Task: estimate the ML-r2SCAN+rVV10 with HSE06 band edges result for P on the S site in RbYS₂ (rubidium yttrium sulfide) (space group R3̄m) (remark: further charges may be stable).
Answer: (0/-1) thermodynamic transition level above the valence band edge 1.35 eV